Estimates for ideal, clean interfaces

| Compound | Theory | Remark | W_sep [J m⁻²] |
|---|---|---|---|
| P3121 Se (10-10) deposited on Fm-3m Na2Te (111) | ML-predicted r²SCAN+rVV10 | - | 0.34 |
| P63/mmc Zr (0001) deposited on Pnnm OsSb2 (010) | ML-predicted r²SCAN+rVV10 | this method failed a lab check: work of separation | 3.22 |
| Ti (0001)/Ti-terminated Ti2SnC (0001) interface | ML-predicted r²SCAN+rVV10 | this method has passed no lab check, and failed one on pairs that react | 4.39 |
| Pb (111)/N-terminated Ta2N (11−21) interface | ML-predicted r²SCAN+rVV10 | this method has passed no lab check, and failed one on pairs that react | 0.93 |
| I41/amd Sn (100) deposited on R-3m CuInO2 (01-12) | ML-predicted r²SCAN+rVV10 | this method failed a lab check: work of separation | 1.02 |
| P42/mnm CoF2 (100) deposited on Fm-3m Li3Sb (111) | ML-predicted r²SCAN+rVV10 | - | 1.12 |
| P-3m1 MgBr2 (0001) deposited on R3m Ga3PO7 (11-20) | ML-predicted r²SCAN+rVV10 | - | 0.26 |
| K (110)/Al-terminated Nb2AlC (0001) interface | ML-predicted r²SCAN+rVV10 | this method has passed no lab check, and failed one on pairs that react | 0.93 |
| Fm-3m BaO (100) deposited on Fd-3m Si (110) | ML-predicted r²SCAN+rVV10 | - | 0.97 |
| P63/mcm Y5Ge3 (10-10) deposited on Fd-3m PrMg2 (110) | ML-predicted r²SCAN+rVV10 | - | 2.18 |
| R-3m PtCoO2 (0001) deposited on P63mc BeO (0001)A | ML-predicted r²SCAN+rVV10 | this method failed a lab check: work of separation | 1.86 |
| P42/mnm RuO2 (110) deposited on Pm-3m Sc3InN (100) | ML-predicted r²SCAN+rVV10 | - | 4.71 |
| Fm-3m ThN (100) deposited on Fm-3m Al (110) | ML-predicted r²SCAN+rVV10 | - | 1.82 |
| I4/mcm Ta5Si3 (110) deposited on I-42m Ag2BaGeS4 (100) | ML-predicted r²SCAN+rVV10 | this method failed a lab check: work of separation | 2.41 |
| Im-3m W(110) on Imm2 Cu2SnTe3(010) | ML-predicted r²SCAN+rVV10 | - | 2.16 |
| Pm-3m YbHg (111) deposited on Pm-3m TmAu (111) | ML-predicted r²SCAN+rVV10 | - | 2.6 |
| TiN (001)/YF3 (111) interface | ML-predicted r²SCAN+rVV10 | this method failed a lab check: a work of adhesion's change between two substrates | 0.77 |
| P213 RuSi (100) deposited on P2/c ZnWO4 (010) | ML-predicted r²SCAN+rVV10 | - | 1.24 |
| Pm-3m YPt3 (111) deposited on R-3 La4Ti3O12 (0001) | ML-predicted r²SCAN+rVV10 | this method failed a lab check: work of separation | 2.09 |
| Fm-3m NiSi2(110) on Fm-3m ScSe(100) | ML-predicted r²SCAN+rVV10 | - | 1.57 |
| Bi (0001)/VN (001) interface | ML-predicted r²SCAN+rVV10 | this method has passed no lab check, and failed one on pairs that react | 0.73 |
| Pm-3m HoRh (110) deposited on P42/mnm V8N (100) | ML-predicted r²SCAN+rVV10 | - | 3.84 |
| Fm-3m Co(100) on P63/mmc Zr2InN(0001) | ML-predicted r²SCAN+rVV10 | - | 4.66 |
| P63/mmc Ti3SiC2 (0001) deposited on Pm-3m TiIr3 (111) | ML-predicted r²SCAN+rVV10 | - | 5.58 |